Learned estimates of DFT results (not first-principles results).

ML-r2SCAN with HSE06 band edges predicts that Si at the Al position (Si_Al) in Al5Bi3O12 [#230] (at the allowed chemical potentials that minimize its formation energy) (remark: further charges may be stable) has a formation energy with the Fermi level at midgap of 0.99 eV.
ML-r2SCAN+rVV10 with HSE06 band edges predicts that S at the As position (S_As) in Ag3AsSe4 [#31] (at the allowed chemical potentials that minimize its formation energy) (remark: further charges may be stable) has a formation energy with the Fermi level at midgap of 1.39 eV.